Within ML-r²SCAN+rVV10, Mg2Cd3Se5 in I-4m2 (remark: without LO-TO splitting) is found to have a highest zone-center phonon frequency of 311 cm-1.
amorphous hafnium barium tantalum aluminum oxide (Ba/(Hf+Ba+Ta+Al) = 0.25, Ta/(Hf+Ba+Ta+Al) = 0.15, Al/(Hf+Ba+Ta+Al) = 0.1) was studied in ML-r²SCAN+rVV10 (remark: a learned potential made the glass), where its density equals 7.41 g/cm³.
Within ML-r²SCAN+rVV10 with HSE06 band edges, an Al(110) contact to 1L BiOBr (remark: this method failed a lab check) is found to have an electron barrier of -0.51 eV.
Within ML-r²SCAN+rVV10, a Nb(110)/InTaO<sub>4</sub>(010) stack (remark: this method failed a lab check) is found to have a work of separation of 2.62 J/m².